Estimates, from a fitted model

# ML-estimated band gap [eV]; ML-estimated mean atomic volume [Å³]; ML-estimated enthalpy of formation [eV per atom]; ML-estimated static dielectric constant ε_s; ML-estimated Young's modulus [GPa]
Li$_{13}$As$_4$N$_{10}$Cl$_3$ | 3.95, 12.4, -0.76, 9, 86
CsTaSe$_2$O$_7$ | 4.50, 17.0, -1.84, 20, 54
Er4Sn3S12 | 1.63, 21, -1.46, 19, 85
K5Sb5Se12 | 1.50, 31, -0.68, 19, 23.9
Cs$_2$LiBiI$_6$ | 1.93, 44, -1.13, 12, 17.7
MnS$_{1.9}$Se$_{0.1}$ | 1.89, 19.2, -0.72, 13, 88
Ca$_4$V$_2$(Se$_2$O$_7$)$_3$ | 3.07, 14.0, -1.94, 11, 62
Ge0.2Te0.8Pb0.8As0.2 | 0.28, 31, -0.28, 140, 49.3
Rb$_3$Sm$_3$WO$_9$ | 3.96, 17.2, -2.93, 17, 101
Al$_{0.05}$Ga$_{0.95}$N | 3.43, 11.5, -0.77, 10, 279
Ba$_{0.24}$Sr$_{0.3}$Mn$_{0.06}$MoPb$_{0.4}$O$_4$ | 2.80, 15.0, -2.26, 15, 72
La$_{0.8832}$Nd$_{0.0768}$AlO$_3$ | 5.84, 11.0, -3.72, 25, 268
TlNdS2 | 2.06, 27, -1.65, 24, 61
K3Al3As4Se16 | 1.85, 28, -0.66, 11, 25.1
Al$_{0.96}$Ga$_{0.04}$P | 2.50, 20, -0.79, 10, 122
KLi$_{11}$In$_2$Se$_9$ | 2.91, 21, -1.27, 9, 45.0